Estimated by a model fitted to DFT

When Th(100) with an InBi(001) overlayer is calculated with ML-predicted r2SCAN+rVV10, the work of separation is 1.59 J/m².
We ran ML-predicted r2SCAN+rVV10 on V(110) with a ScNi2(110) overlayer and found that its work of separation is 4.69 J/m².
When Rh(111) with an YGe3(010) overlayer is calculated with ML-predicted r2SCAN+rVV10, the work of separation is 4.21 J/m².
We ran ML-predicted r2SCAN+rVV10 on Li(111) with a Pa(101) overlayer and found that its work of separation is 2.18 J/m².
We ran ML-predicted r2SCAN+rVV10 on P63mc GaN(10-10) on Pnma CaTiO3(010) and found that its work of separation is 1.49 J/m².
We ran ML-predicted r2SCAN+rVV10 on Pt(100) with a Ni3C(10-14) overlayer and found that its work of separation is 4.38 J/m².
We ran ML-predicted r2SCAN+rVV10 on Rh(001) on MgWO4(010) (wolframite structure) (remark: this method failed a lab check: a work of adhesion's change between two substrates) and found that its work of separation is 0.98 J/m².
We ran ML-predicted r2SCAN+rVV10 on Ag(110) with a NbSi2(10-11) overlayer and found that its work of separation is 2.1 J/m².